Surrogate-model predictions

{"formula": "zinc-blende CdTe", "sg": "F-43m", "case": "La substitutional on Cd neighboring a Cd vacancy", "xc": "estimated HSE06", "association energy (La_Cd[+] + V_Cd[0] ⇌ (La_Cd-V_Cd)[+], > 0 is attractive) [eV]": 0.38}
{"formula": "ZrSiO4", "sg": "I41/amd", "case": "interstitial F next to interstitial Fe", "xc": "ML-predicted HSE06", "association energy (F_i[-] + Fe_i[2+] ⇌ (F_i-Fe_i)[+], > 0 is attractive) [eV]": 1.38}
{"formula": "bixbyite In2O3", "sg": "Ia-3", "case": "C on O's site next to interstitial In", "xc": "ML-estimated HSE06", "association energy (C_O[4+] + In_i[3+] ⇌ (C_O-In_i)[7+], > 0 is attractive) [eV]": -3.07}
{"formula": "Al2O3", "sg": "C2/m", "case": "Cd migration by the interstitial mechanism, θ-phase, charge 0", "xc": "ML-predicted r2SCAN", "migration barrier [eV]": 0.56}
{"formula": "c-BN", "case": "C substitutional on B neighboring a F substitutional on N", "xc": "surrogate HSE06", "remark": "shallow levels aren't counted", "trap level E_t − E_v (3+/2+) [eV]": 1.94}
{"formula": "InGaZnO4", "sg": "P2/m", "case": "O-on-Zn antisite neighboring an O interstitial, compositionally ordered alloy", "xc": "estimated HSE06", "association energy (O_Zn[2+] + O_i[0] ⇌ (O_Zn-O_i)[2+], > 0 is attractive) [eV]": 1.06}
{"formula": "2H-MoS2", "sg": "P63/mmc", "case": "Nb substitutional on Mo neighboring interstitial F", "xc": "surrogate HSE06", "remark": "shallow levels aren't counted", "trap level E_t − E_v (-/2-) [eV]": 0.35}
{"formula": "Ge", "sg": "Fd-3m", "case": "O hopping between interstitial positions, diamond-cubic, q=-2", "xc": "surrogate r2SCAN", "migration barrier [eV]": 1.38}
{"formula": "rutile SnO2", "sg": "P42/mnm", "case": "Hf substitutional on Sn neighboring a Zn substitutional on Sn", "xc": "ML-predicted HSE06", "association energy (Hf_Sn[0] + Zn_Sn[0] ⇌ (Hf_Sn-Zn_Sn)[0], > 0 is attractive) [eV]": 0.52}
{"formula": "zinc-blende GaSb", "sg": "F-43m", "case": "C on Sb's site next to Te on Sb's site", "xc": "ML-estimated HSE06", "association energy (Fermi level at the valence band maximum, > 0 is attractive) [eV]": 0.25}
{"formula": "4H-SiC", "case": "Ga substitutional on Si neighboring a Lu substitutional on Si", "xc": "surrogate HSE06", "association energy (neutral defects, > 0 is attractive) [eV]": 0.53}
{"formula": "rutile TiO2", "case": "I substitutional on O neighboring a W substitutional on Ti", "xc": "ML-predicted HSE06", "remark": "shallow levels aren't counted", "trap level E_t − E_v (6+/5+) [eV]": 0.07}
{"formula": "GaN", "sg": "P63mc", "case": "diffusion of N-site Cl via N vacancies, wurtzite, q=+3", "xc": "estimated HSE06", "migration barrier [eV]": 4}
{"formula": "wurtzite BeO", "sg": "P63mc", "case": "C substitutional on Be neighboring a W substitutional on Be", "xc": "ML-estimated HSE06", "association energy (neutral defects, > 0 is attractive) [eV]": 1.87}
{"formula": "GeO2", "sg": "P3121", "case": "C hopping between interstitial positions, α-quartz, q=-2", "xc": "ML-estimated r2SCAN", "migration barrier [eV]": 1.97}
{"formula": "C-type Sc2O3", "case": "O vacancy neighboring interstitial Na", "xc": "ML-estimated HSE06", "remark": "shallow levels aren't counted", "trap level E_t − E_v (2+/+) [eV]": 3.48}